Approximate values from a learned model for known or invented materials (not calculations):

* Y3MnS5 (No. 140): ML-r²SCAN+rVV10 log moment slope with log volume 0.20
* KSr2AgSeOF2 (No. 99): ML-r²SCAN electron polaron mass 0.71 m_e